Estimated by a model fitted to DFT

Crystal	Symmetry	Case	Functional	Result
monoclinic hafnium dioxide	P21/c	defect pair of a Mg-for-Hf substitution and a Lu-for-Hf substitution	surrogate HSE06	pairing energy for Fermi level in the middle of the gap (positive means attraction) -0.33 eV
diamond cubic silicon	Fd-3m	defect pair of substitutional Pd and substitutional C	ML-predicted HSE06	pairing energy for neutral pair from neutral constituents (positive means attraction) 0.62 eV